{"compound": "CoNi2Sn4", "space_group": "#166", "method": "ML-r2SCAN meta-GGA", "enthalpy of formation [eV atom⁻¹]": -0.10}
{"compound": "Hf3Ni5As2C5", "space_group": "#162", "system": "carbon–nickel anti-site defect pair, charge: 0", "method": "ML-r2SCAN meta-GGA", "E_f (close antisite pair) [eV]": 2.94}
{"compound": "(102)-oriented RhZrGe4 surface", "space_group": "#123", "method": "ML-r2SCAN meta-GGA", "vacuum work function [eV]": 4.39}
{"compound": "a-SiO2/GeO_x/a-HfO2 (10.9×10¹⁴ Ge atoms/cm² in the interlayer)", "method": "ML-r2SCAN meta-GGA", "remark": "a learned potential made the glass; this method failed a lab check; the HfO2 is largely crystalline", "threshold-voltage change (ΔV_TH) [V]": -0.060}
{"compound": "Ag(NO3)2", "space_group": "Cmce", "system": "(100) surface", "method": "ML-r2SCAN meta-GGA", "ionization potential [eV]": 7.45}
{"compound": "Sr7Mg16AlCu2Sb", "space_group": "I4/mmm", "method": "ML-r2SCAN meta-GGA", "enthalpy of formation [eV atom⁻¹]": -0.14}
{"compound": "Sc3Sb/a-SiO2", "method": "ML-r2SCAN meta-GGA", "remark": "a learned potential made the glass; this method failed a lab check", "gate electrode EWF [eV]": 3.42}
{"compound": "β-Al0.5In0.5GaO3–β-(Al0.25Ga0.75)2O3 heterointerface, coherently strained to (−201)-oriented β-Ga2O3", "method": "an ML model of a dielectric-dependent hybrid with spin–orbit coupling", "remark": "this method failed a lab check", "valence band offset ΔE_v (positive if lower in β-Al0.5Ga1.5O3) [eV]": 0.42}
{"compound": "Rb6BaSe4", "space_group": "#186", "method": "ML-HSE06 hybrid DFT", "predicted electronic band gap [eV]": 2.62}
{"compound": "Ba3CaC4N8", "space_group": "C2/m", "method": "ML-r²SCANh", "electronic part of the relative permittivity (ε_el)": 3.36}
{"compound": "LaGaO4", "space_group": "#141", "method": "ML-r²SCAN+U", "electron effective mass [m_e]": 1.25}
{"compound": "(11-24)-oriented Fr8NaLi3Gd4Br24 surface", "space_group": "#144", "system": "from the bulk band edges", "method": "ML-HSE06 hybrid DFT", "ionization potential [eV]": 7.11}